{"formula": "Ir (111)/LiCl (001)", "xc": "ML-r2SCAN+rVV10", "remark": "this method failed a lab check", "ideal work of separation [J m-2]": 0.47}
{"formula": "CuPd(110) on MoSi2(110) (molybdenum disilicide structure)", "xc": "ML-r2SCAN+rVV10", "remark": "this method failed a lab check", "ideal work of separation [J m-2]": 3.81}
{"formula": "Sb (0001)/NiSi (210)", "xc": "ML-r2SCAN+rVV10", "remark": "this method failed a lab check", "ideal work of separation [J m-2]": 1.09}
{"formula": "Cu (111)/CdF2 (111)", "xc": "ML-r2SCAN+rVV10", "remark": "this method failed a lab check", "ideal work of separation [J m-2]": 0.78}
{"formula": "CuZn (110)/LiF (110)", "xc": "ML-r2SCAN+rVV10", "remark": "this method failed a lab check", "ideal work of separation [J m-2]": 0.48}
{"formula": "Ni (001)/RuSi (110)", "xc": "ML-r2SCAN+rVV10", "remark": "this method failed a lab check", "ideal work of separation [J m-2]": 4.39}
{"formula": "Pt(001) on MgSiN2(100) (β-NaFeO2 structure)", "xc": "ML-r2SCAN+rVV10", "remark": "this method failed a lab check", "ideal work of separation [J m-2]": 2.72}
{"formula": "In(101) on SnO2(101) (rutile structure)", "xc": "ML-r2SCAN+rVV10", "remark": "this method failed a lab check", "ideal work of separation [J m-2]": 1.40}